Estimated by a model fitted to DFT

{"compound": "cubic CoAl(100) deposited on trigonal TiSe2(0001)", "method": "ML-estimated r2SCAN+rVV10", "work of separation (WoS) [J/m²]": 2.52}
{"compound": "monoclinic Hf2Te(001) deposited on tetragonal BaO2(001)", "method": "ML-estimated r2SCAN+rVV10", "remark": "this method failed a lab check: work of separation", "work of separation (WoS) [J/m²]": 2.4}
{"compound": "L12 Ni3Si(100) deposited on orthorhombic ZrPtGe(100)", "method": "ML-estimated r2SCAN+rVV10", "work of separation (WoS) [J/m²]": 4.35}
{"compound": "Be(0001) on a Mo5Si3(101) substrate", "method": "ML-estimated r2SCAN+rVV10", "remark": "this method has passed no lab check, and failed one on pairs that react", "interfacial cleavage energy [J/m²]": 3.44}
{"compound": "tetragonal Pr2O2Te(103) deposited on cubic AlAs(110)", "method": "ML-estimated r2SCAN+rVV10", "work of separation (WoS) [J/m²]": 0.89}
{"compound": "β-Mo2N(001) deposited on cubic K2SnCl6(100)", "method": "ML-estimated r2SCAN+rVV10", "remark": "this method failed a lab check: work of separation", "work of separation (WoS) [J/m²]": 0.57}
{"compound": "CsCl-type NdZn(100) deposited on orthorhombic Ir2Si(001)", "method": "ML-estimated r2SCAN+rVV10", "work of separation (WoS) [J/m²]": 3.89}
{"compound": "P-3m1 Ho2O2Se(01-11) on R-3m Bi2GeTe4(0001)", "method": "ML-estimated r2SCAN+rVV10", "work of separation (WoS) [J/m²]": 0.29}